Neural-network predictions for real and hypothetical materials (not calculations).

When Al(NO₃)₃ (space group Cc) is calculated with ML-r2SCAN meta-GGA, the largest gap in the phonon spectrum is 310 cm-1. When MnTlFeGeO₆ (space group P4/mmm) is calculated with ML-r2SCAN+U, the largest gap in the phonon spectrum is 13 cm-1. We ran ML-r2SCAN meta-GGA on LiCaCd3InO6 (space group C2) and found that its largest gap in the phonon spectrum is 2 cm-1. When CsCO₂N₃ (space group P2₁/c) is calculated with ML-r2SCAN meta-GGA, the largest gap in the phonon spectrum is 695 cm-1. We ran ML-r2SCAN meta-GGA on Gd3GaO6 (space group Cmc21) and found that its largest gap in the phonon spectrum is 23 cm-1. When ZrSe (space group Pnma) is calculated with ML-r2SCAN+rVV10, the largest gap in the phonon spectrum is 0 cm-1. We ran ML-r2SCAN+U on Bi₂NiPtO₆ (space group R-3) and found that its largest gap in the phonon spectrum is 47 cm-1. We ran ML-r2SCAN meta-GGA on Mg₁₂Zr₃Ga₂Ge₂₂Pt₁₈ (space group P1) and found that its largest gap in the phonon spectrum is 11 cm-1. We ran ML-r2SCAN meta-GGA on Rb₂PdF₄ (space group C2/m) and found that its largest gap in the phonon spectrum is 158 cm-1. When Cs₂CdTe₂ (space group Ibam) is calculated with ML-r2SCAN meta-GGA, the largest gap in the phonon spectrum is 6 cm-1. When Eu₅Pt₂O₁₂ (space group C2/m) is calculated with ML-r2SCAN meta-GGA, the largest gap in the phonon spectrum is 19 cm-1. We ran ML-r2SCAN meta-GGA on KBe₄SbO₇ (space group P6₃mc) and found that its largest gap in the phonon spectrum is 34 cm-1. We ran ML-r2SCAN meta-GGA on LiDy₆Mn₂Si₆ (space group Pmma) and found that its largest gap in the phonon spectrum is 34 cm-1. When Sr₂GeTe₂S₂ (space group P6₃mc) is calculated with ML-r2SCAN+rVV10, the largest gap in the phonon spectrum is 75 cm-1. When Ga₂CO (space group Pna2₁) is calculated with ML-r2SCAN meta-GGA, the largest gap in the phonon spectrum is 126 cm-1. We ran ML-r2SCAN meta-GGA on Si₁₉As₄ (space group P3m1) and found that its largest gap in the phonon spectrum is 16 cm-1. When Sr₅Cd₂As₆ (space group Pbam) is calculated with ML-r2SCAN+rVV10, the largest gap in the phonon spectrum is 14 cm-1. When Ca₅Y₃Cu₈Pd (space group P-43m) is calculated with ML-r2SCAN meta-GGA, the largest gap in the phonon spectrum is 6 cm-1. When Ru3C2N (space group Immm) is calculated with ML-r2SCAN meta-GGA, the largest gap in the phonon spectrum is 105 cm-1. We ran ML-r2SCAN+rVV10 on ordered Cs₀.₂₅Rb₀.₇₅PrICl₃ (space group Pm) and found that its largest gap in the phonon spectrum is 16 cm-1. When SrP (space group P-6m2) is calculated with ML-r2SCAN+rVV10, the largest gap in the phonon spectrum is 93 cm-1. When MnZr (space group P4/mmm) is calculated with ML-r2SCAN meta-GGA, the largest gap in the phonon spectrum is 0 cm-1. When ScIr2Si2 (space group Pbcm) is calculated with ML-r2SCAN meta-GGA, the largest gap in the phonon spectrum is 55 cm-1. We ran ML-r2SCAN+rVV10 on Cu₂CdSnTe₃S (space group Cm) and found that its largest gap in the phonon spectrum is 55 cm-1.